Estimates, from a fitted model

For each compound: ML-estimated elastic constant C33 [GPa]; ML-estimated thermal conductivity κ [W/(m K)]; ML-estimated Debye temperature Θ_D [K]
Br3F4HSr4 = 53 1.38 260
Cd2Rh = 170 47.4 230
RbIn2Ag2SbSe6 = 46 0.288 160
RbRu5 = 200 18.3 280
LuNi2B2Cu (#139) = 300 29.0 430
P63/mmc MgTa2 = 210 15.9 270
Mn3In = 160 6.0 290
Sc2SeS6 = 65 3.31 290